Machine-learning estimates for known or invented materials (not simulated directly):

GaP/Al0.125Ga0.875As0.875Sb0.125 heterostructure, coherently strained to (001)-oriented GaAs; ML-HSE06+SOC (remark: this method failed a lab check); barrier height for holes going from GaP to Al0.125Ga0.875As0.875Sb0.125 -0.44 eV